Surrogate-model predictions

Compound	Symmetry	Case	Functional	Remark	Result
baddeleyite-type hafnium oxide	-	vacant hafnium site neighboring the nitrogen interstitial (Va(Hf)–N(i))	surrogate HSE06	shallow levels aren't counted	transition level above valence band (-5/-7) 4.33 eV
HZO (HfZrO4)	#7	titanium-on-hafnium substitution neighboring the sodium interstitial (Ti(Hf)–Na(i)), alloy with ordered site occupancy	surrogate HSE06	shallow levels aren't counted	transition level above valence band (0/-1) 4.83 eV